Estimates for ideal, clean interfaces

[estimated r²SCAN+rVV10] P4/mmm TiAlN2(001) [rock salt (100)]/P6_3/mmc Ti2GaC(0001) interface: separation work = 3.4 J/m2
[estimated r²SCAN+rVV10] P-3m1 SnSe2(0001)/I-42d MgGeP2(110) interface: separation work = 0.3 J/m2
[estimated r²SCAN+rVV10] P21212 Pd7Se4(110) on P63/mmc ZrNi3(10-10): separation work = 3.3 J/m2
[estimated r²SCAN+rVV10] Pbcn Mo2C(010) on Pm-3m NdCd(111): separation work = 3.4 J/m2
[estimated r²SCAN+rVV10] P6_3/mmc Hf2S(0001)/R-3m B6P(0001) interface (remark: this method failed a lab check: work of separation): separation work = 4.5 J/m2
[estimated r²SCAN+rVV10] Fd-3m ScNi2(110) on I4/mmm SrO2(001) (remark: this method failed a lab check: work of separation): separation work = 4.9 J/m2
[estimated r²SCAN+rVV10] Pm-3m VTc(111)/Cmcm DyCl3(010) interface (remark: this method failed a lab check: work of separation): separation work = 1.2 J/m2
[estimated r²SCAN+rVV10] P2_1/m ZrS3(001)/Pna2_1 ZnSiN2(010) interface: separation work = 0.4 J/m2
[estimated r²SCAN+rVV10] Pnma La2TiO5(001)/I-42m Cu2WS4(001) interface: separation work = 0.4 J/m2
[estimated r²SCAN+rVV10] R32 Ni3Se2(10-11)/Fm-3m Al(100) interface: separation work = 1.6 J/m2
[estimated r²SCAN+rVV10] Pnma MoGe2(001)/Cc Cu2GeSe3(010) interface (remark: this method failed a lab check: work of separation): separation work = 1.9 J/m2
[estimated r²SCAN+rVV10] I4/mmm Ba4As2O(001)/Pnma Sr3SiO(010) interface: separation work = 1 J/m2
[estimated r²SCAN+rVV10] Pm-3m HfRu(100) on P4mm BaTiO3(110) (remark: this method failed a lab check: work of separation): separation work = 2.5 J/m2
[estimated r²SCAN+rVV10] P6_3mc ZnO(10-10)/Fm-3m Ar(100) interface: separation work = 0.2 J/m2
[estimated r²SCAN+rVV10] Fm-3m Cu(100)/Fm-3m CaO(100) interface (remark: this method failed a lab check: work of separation): separation work = 0.8 J/m2
[estimated r²SCAN+rVV10] P6_3/mmc Os(0001)/I-42m Cu2HgGeS4(103) interface (remark: this method failed a lab check: work of separation): separation work = 2.9 J/m2
[estimated r²SCAN+rVV10] Pm-3m SmRh(110) on Pm-3m Ca3PN(100) (remark: this method failed a lab check: work of separation): separation work = 1.5 J/m2
[estimated r²SCAN+rVV10] P4/mbm Hf3Si2(100) on Pnma PdSi(011): separation work = 3.5 J/m2
[estimated r²SCAN+rVV10] Pnma Ir3Si4(100) on Pnma CuSbS2(001) (remark: this method failed a lab check: work of separation): separation work = 2.1 J/m2
[estimated r²SCAN+rVV10] Cmcm Pd3S(110) on P4/nmm TaMoN(001): separation work = 1.9 J/m2
[estimated r²SCAN+rVV10] I41/amd MoB(001) on P3121 IrGe4(10-11): separation work = 2.4 J/m2
[estimated r²SCAN+rVV10] P6_3/mmc Ti2InN(0001)/I4/mmm In(110) interface: separation work = 3.1 J/m2
[estimated r²SCAN+rVV10] Au(111) on TiAl-ended Ti3AlN(111) (antiperovskite structure) (remark: this method has passed no lab check, and failed one on pairs that react): ideal work of separation (W_sep) = 3.3 J/m2
[estimated r²SCAN+rVV10] Fd-3m Ge(100)/P4/nmm NdSF(001) interface: separation work = 1 J/m2